1. CaFeLa2O6 (space group P-1): ML-r2SCAN+U and HSE06 electronic dielectric constant 4.73
2. AlAuCuGaTe4 (space group I-4): ML-HSE06 electronic dielectric constant 9.7
3. AlSbO4·H2O (space group P-1): ML-r2SCAN high-frequency dielectric constant ε∞ (r2SCAN) 3.19
4. MgO6Sr2W (space group R3m): ML-r2SCAN high-frequency dielectric constant ε∞ (r2SCAN) 4.05
5. Mg2N4SrW (space group Pmn21): ML-r2SCAN electronic dielectric constant 4.73
6. BiInS3 (space group P21/m): ML-r2SCAN and r2SCAN+rVV10 electronic dielectric constant 8.8
7. Ba2O2SeSr2Te (space group P3m1): ML-r2SCAN electronic dielectric constant 4.58
8. Sr7Zr(BO3)6 (space group R-3): ML-r2SCAN electronic dielectric constant 2.98
9. CrF6Hg3O2 (space group C2/m): ML-HSE06 electronic dielectric constant 3.43
10. CsSb(PO4)2 (space group C2/m): ML-HSE06 electronic dielectric constant 2.55
11. Ca3O4Pt (space group I4/mmm): ML-r2SCAN electronic dielectric constant 5.13
12. CaTm2SeO6 (space group P-1): ML-HSE06 electronic dielectric constant 3.78